{"formula": "tetragonal Pb₂PtPd₁₂Mg₄Tb₄", "sg": "I4/mmm", "xc": "ML-r2SCAN, quasi-harmonic to first order", "average linear CTE at 300 K (r2SCAN) [ppm/°C]": 14.6}
{"formula": "orthorhombic Ag₃Sm₂RbSe₅", "sg": "Cmcm", "xc": "ML-r2SCAN", "remark": "without LO-TO splitting", "highest-frequency Γ mode without LO–TO splitting [1/cm]": 191}
{"formula": "rhombohedral Rh₃Ir₂(011̄5) slab", "sg": "R3̄", "xc": "ML-r2SCAN", "surface energy γ [J/m2]": 2.55}
{"formula": "Sc2Ni3IrSi4", "sg": "P-4m2", "xc": "ML-r2SCAN", "bulk modulus B0 [GPa]": 172}
{"formula": "monoclinic Gd₃BiO₃(001)/tetragonal NaMgAs(001) stack", "xc": "ML-r2SCAN+rVV10 with HSE06 band edges", "remark": "4f levels left out", "valence band discontinuity ΔEv (positive if higher in Gd₃BiO₃) [eV]": 2.12}
{"formula": "F-43m AlP(110) on R-3m Sr2NI(11-20), fit 2", "xc": "ML-r2SCAN+rVV10", "remark": "this method failed a lab check", "interface separation energy [J/m2]": 1.02}
{"formula": "tetragonal TlBa₂(100) slab", "sg": "I4/mmm", "xc": "ML-r2SCAN", "vacuum work function [eV]": 2.37}
{"formula": "MgZnO (Mg content 18.75%)/CdZnO (Cd content 18.75%) heterojunction, strained to Al₀.₀₆₂₅Ga₀.₉₃₇₅N (0001)", "xc": "ML-HSE06+SOC", "remark": "this method failed a lab check", "valence band discontinuity ΔEv (positive if higher in Mg₀.₁₈₇₅Zn₀.₈₁₂₅O) [eV]": -0.22}
{"formula": "amorphous Ti0.7Ta0.3O1.56N0.39 on monolayer WS2", "xc": "ML-r2SCAN with hybrid band edges", "remark": "a learned potential made the glass; this method failed a lab check", "electron barrier height [eV]": 0.02}
{"formula": "Mo(Te) alloy at 800 K", "xc": "ML-r2SCAN", "free energy of solute segregation to grain boundaries [eV]": -1.32}
{"formula": "amorphous La57Si27Y16 oxide", "xc": "ML-r2SCAN with HSE06's shift", "remark": "a learned potential made the glass; this method failed a lab check", "predicted Tauc optical gap [eV]": 5.64}
{"formula": "orthorhombic W₂Ni₂Cu₃S₁₁", "sg": "Imm2", "xc": "ML-HSE06", "predicted energy gap [eV]": 0.06}
{"formula": "monoclinic Mo₃WSe₄S₄", "sg": "P2₁/c", "xc": "ML-r2SCAN+rVV10", "G-modulus [GPa]": 36.7}
{"formula": "LaHfSbO5", "sg": "C2/m", "case": "(100) surface, from the bulk band edges", "xc": "ML-r2SCAN+rVV10", "IP [eV]": 5.43}
{"formula": "Ca6Mn2NbNiP14", "sg": "P-3m1", "xc": "ML-LDA", "G-modulus [GPa]": 51}
{"formula": "rhombohedral Sr₆YScB₆O₁₈(32̄1̄2) slab", "sg": "R3̄", "xc": "ML-r2SCAN", "IP [eV]": 5.40}